Estimates, from a fitted model

For each compound: ML-estimated energy of formation [eV/at.]; ML-estimated volume modulus [gigapascals]; ML-estimated volume per atom [Å³ per atom]
TbN₀.₉₅P₀.₀₅: -1.80, 167, 15.27
Ag0.97Sb0.03: -0.01, 102, 17.31
gallane (GaH₃): 0.17, 8.8, 13.24
Ho3InSb4: -0.93, 64, 27.9
ZrPb₃W₂O₁₄: -1.85, 115, 13.36
In5Mg3: -0.15, 43.3, 23.6
K₃HfI₇: -1.41, 11.0, 41.6
AsH₃O₄: -1.19, 23.6, 10.58
NdAl₉Ni₃: -0.50, 104, 16.25
Nb3H7: -0.21, 154, 7.66
Y₆O: -0.95, 55, 27.4
TiPtO₄: -1.91, 233, 10.70
SbI₃F₆: -1.56, 13.3, 23.5
Hf₅Co₃: -0.36, 128, 17.47
Ta₀.₉Ti₀.₁C₀.₉₉₆: -0.76, 338, 10.95
iridium(III) selenide (Ir₂Se₃): -0.37, 133, 18.23
NaZnN (F4̄3m): -0.23, 87, 12.68
ZrRe₇O₁₆ (P1̄): -1.84, 256, 10.87
Na₄O₇Sb₂: -1.87, 72, 12.70
Pr₂Be₂SiO₇: -3.48, 152, 11.43
ZrSb5I: -0.40, 33.7, 30.5
Na₂SiS₃ (Cmc2₁): -1.23, 28.7, 22.8
CeNiO3: -2.69, 171, 11.68
Gd₂Au₅Cl₂₁: -0.97, 15.1, 27.4
NiN₃: 0.50, 78, 10.43
Sr₂C(OCl)₂: -2.60, 43.6, 19.46
Li₁₃Ga₃Mo₂F₃₀: -2.98, 49.6, 10.59
AlVSe₂: -0.91, 57, 19.94
YbTeI: -1.51, 23.8, 36.2
Ho₃SbS₃: -1.98, 66, 25.2
Dy₂RuS₃O₅: -2.23, 89, 15.65
BiV₃O₉: -2.13, 61, 13.42